Surrogate-model predictions

ML-r2SCAN+rVV10 predicts that tetragonal W2B(001) grown on orthorhombic CoAsS(010) (remark: this method failed a lab check: work of separation) has a work of separation of 3.7 J/m^2. ML-r2SCAN+rVV10 predicts that Pm-3m Ti3AlN(110) on Im-3m Na(100) has a work of separation of 0.99 J/m^2. ML-r2SCAN+rVV10 predicts that Im-3m Ta(110) on P-1 HfZrO4(001) [baddeleyite (001)] (remark: this method failed a lab check: work of separation) has a work of separation of 2.57 J/m^2. ML-r2SCAN+rVV10 predicts that fcc Pt(100) grown on rhombohedral Sb(0001) has a work of separation of 2.56 J/m^2.